Estimated by a model fitted to DFT

surrogate HSE06 predicts that the C interstitial and Nb occupying one Cu site side by side in Cu2O (Pn-3m) has a charge-conserving binding energy for Nb_Cu(+1) + C_i(0) → Nb_Cu–C_i(+1) of 1.75 eV.
ML-predicted hybrid DFT (HSE06) gives Ti on Zr's site next to interstitial vanadium (V, which isn't a vacancy) in monoclinic ZrO2 (P21/c) a complex binding energy for Ti$_\text{Zr}^{+1}$ + vanadium$_\text{i}^{+3}$ → (Ti$_\text{Zr}$–vanadium$_\text{i}$)$^{+4}$ (isolated defects minus complex) of 0.2 eV.